Approximate values from a learned model.

ML-HSE06 hybrid DFT run on Mg6Se2Ir (C2/m, no. 12) finished: estimated bandgap = 0.00 eV
ML-r2SCAN meta-GGA run on Ba2P2O7 (Fd-3m), (331) surface finished: surface energy per unit area = 0.11 J m⁻²
ML-r2SCAN meta-GGA run on Rb6ZnS4 (Pbca) finished: optical dielectric constant = 3.35
ML-r²SCAN with HSE06's shift run on melt-quenched amorphous lanthanum boron oxynitride (La0.72B0.28O0.261N0.826) (remark: a learned potential made the glass; this method failed a lab check) finished: estimated Tauc optical gap = 2.88 eV
ML-r2SCAN meta-GGA run on RbLaGe(CN2)4 (I-4, no. 82) finished: m_h = 4.2 m_e
ML-r²SCAN+rVV10 run on melt-quenched amorphous Ge–Si–Te (16 at.% Ge, 54 at.% Si and 30 at.% Te) (remark: a learned potential made the glass) finished: mass density = 4.09 g/cm3
ML-r²SCAN+rVV10 with HSE06 band edges run on interface between Ag (111) and SrF2 (111) finished: n-type SBH = 3.66 eV
ML-r2SCAN meta-GGA run on Ti (P63/mmc, no. 194), dilute-limit Ru incorporation finished: enthalpy of solution from the pure element = -0.23 eV
ML-r2SCAN meta-GGA run on CeSn2GeO6 (C2/m, no. 12) finished: r2SCAN electronic dielectric constant = 6.31
ML-HSE06 hybrid DFT run on Na5Sb3As2H10O20 (Amm2) finished: optical dielectric constant = 2.62
an ML model of a dielectric-dependent hybrid + SOC run on BaZrO3/SrSnO3 interface, pseudomorphic on PbHfO3(001) (remark: this method failed a lab check) finished: conduction-band edge of SrSnO3 above that of BaZrO3 = -1.53 eV
ML-r²SCAN with HSE06 band edges run on diamond (110) covered by TaNi2Ga (remark: this method failed a lab check) finished: n-type SBH = 4.35 eV
an ML model of the study of a defect (r²SCAN, against HSE06's band edges) run on zinc-blende BeTe, N at the Te position (remark: further charges may be stable) finished: E_form (mid-gap Fermi level, growth conditions favoring the defect) = 1.96 eV
ML-r²SCAN+rVV10, averaged at 300 K run on La3DyO6 (Cmc21, no. 36) finished: average hole effective mass = 3.7 m_e
ML-r²SCAN+rVV10 run on Cs3Na3BeHg2Se6 (C2, no. 5) finished: electron effective mass = 0.34 m_e
ML-r²SCAN+rVV10 run on Si2Ge2MoWS10 (P-6m2, no. 187), paired Mo-on-W and W-on-Mo antisites, charge: 0 finished: total energy change on exchanging the positions of two nearby atoms = -0.19 eV
ML-r²SCAN with HSE06 band edges run on Hf2Pd2AlSb (I-42d, no. 122), Ge at the Sb position, growth conditions most conducive to defect formation (remark: further charges may be stable) finished: formation energy for E_F in the middle of the band gap = 0.81 eV
ML-r²SCAN+rVV10 run on interface between Pt3Sn (111) and zinc blende-type SiC (110) (remark: this method failed a lab check) finished: interfacial work of separation = 3.19 J m⁻²
ML-r2SCAN meta-GGA run on Hf (P63/mmc), dilute Mn solute finished: enthalpy of solution from the pure element = 0.42 eV
ML-r²SCANh run on InTi15O32 (P-4m2, no. 115) finished: estimated bandgap = 0.03 eV
ML-r²SCAN+D4 run on Ti4GaAlC3 (P2/m) finished: bulk modulus B = 165 GPa
ML-r²SCAN+rVV10 run on melt-quenched amorphous hafnium-nitrogen (90 at.% Hf and 10 at.% N, mass density 2.857 g cm⁻³) (remark: a learned potential made the glass) finished: Young's modulus = 135 GPa
ML-r²SCAN+rVV10 run on interface between Tl (0001) and GaN (10−10) (remark: this method failed a lab check) finished: interfacial work of separation = 0.95 J m⁻²
ML-HSE06 + SOC run on In0.8125Ga0.1875As/In0.75Al0.25As0.1875P0.8125 on InP(001) (remark: this method failed a lab check) finished: conduction-band edge of In0.75Al0.25As0.1875P0.8125 above that of In0.8125Ga0.1875As = 0.68 eV
ML-HSE06 hybrid DFT run on HgCd3Se4 (Pmn21), V on Cd's site (remark: further charges may be stable) finished: (+/0) thermodynamic transition level above the valence band edge = 1.01 eV
ML-r2SCAN meta-GGA run on Ce2Al2IrS10 (P6/mmm, no. 191) finished: ħω_p = 0.82 eV
ML-r2SCAN meta-GGA run on Zr2C (Pnma, no. 62), neutral C vacancy defect, C-rich regime finished: E_form = 2.80 eV
ML-HSE06 + SOC run on GaAs/Al0.0625Ga0.9375As0.5P0.5 interface, pseudomorphic on In0.125Ga0.875As(001) (remark: this method failed a lab check) finished: conduction-band edge of Al0.0625Ga0.9375As0.5P0.5 above that of GaAs = 0.27 eV
ML-r2SCAN meta-GGA run on Tl2PbCaO6 (R3, no. 146) finished: electron effective mass = 0.212 m_e
ML-r²SCAN+rVV10 with HSE06 band edges run on orthorhombic Y3TaO7 (110) contacted by cubic CoAl (110) (remark: this method failed a lab check) finished: n-type SBH = 1.28 eV
ML-r²SCAN+rVV10 run on melt-quenched amorphous Ge–Sb–S–H (11 at.% Ge, 53 at.% Sb, 6 at.% S and 30 at.% H) (remark: a learned potential made the glass) finished: E_form = 0.00 eV per atom
ML-GGA-PBEsol run on AlGeCN (P3m1) finished: shear modulus = 132 GPa